Estimates from a network trained on simulations for possibly hypothetical materials

According to ML-DFT-r2SCAN, orthorhombic Tl3SbO4 (Imm2) has a longitudinal wave velocity of 2.15 km s⁻¹.
According to ML-DFT-r2SCAN, hexagonal Zr5In3Te (P63/mcm) has a longitudinal wave velocity of 4.96 km s⁻¹.
At the ML-DFT-r2SCAN level, half-Heusler LiZnP shows a longitudinal wave velocity of 6.35 km s⁻¹.
At the ML-r²SCAN+U level, tetragonal Ba24Mn7GaO40 (I-4m2) shows a longitudinal wave velocity of 4.67 km s⁻¹.
At the ML-DFT-r2SCAN level, hexagonal Ti3Al2Mo4C2 (P-6) shows a longitudinal wave velocity of 7.25 km s⁻¹.
According to ML-DFT-r2SCAN, CaLa2Ni (R-3m) has a longitudinal wave velocity of 2.85 km s⁻¹.
According to ML-DFT-r2SCAN, hexagonal RaZrTi2As2 (P-6m2) has a longitudinal wave velocity of 4.54 km s⁻¹.
At the ML-DFT-r2SCAN level, La2MgIr4Si4 (Cmcm) shows a longitudinal wave velocity of 5.05 km s⁻¹.
According to ML-DFT-r2SCAN, Y2Zn5SnPd (R-3m) has a longitudinal wave velocity of 4.39 km s⁻¹.
At the ML-DFT-r2SCAN level, triclinic Cs4Mo3SBr3ClO12 (P1) shows a longitudinal wave velocity of 2.65 km s⁻¹.
At the ML-DFT-r2SCAN level, rhombohedral Rh5Cu3 (R-3m) shows a longitudinal wave velocity of 5.70 km s⁻¹.
At the ML-r²SCAN+rVV10 level, Np5InSe4 (I4/m) shows a longitudinal wave velocity of 3.49 km s⁻¹.
According to ML-DFT-r2SCAN, rhombohedral Ba4MgRh2 (R-3m) has a longitudinal wave velocity of 2.40 km s⁻¹.
At the ML-DFT-r2SCAN level, cubic MgPdScSn (F-43m) shows a longitudinal wave velocity of 4.47 km s⁻¹.
At the ML-r²SCAN+rVV10 level, trigonal Sb2Te (P-3m1) shows a longitudinal wave velocity of 3.23 km s⁻¹.
At the ML-DFT-r2SCAN level, Cr3Zn (Cmcm) shows a longitudinal wave velocity of 5.51 km s⁻¹.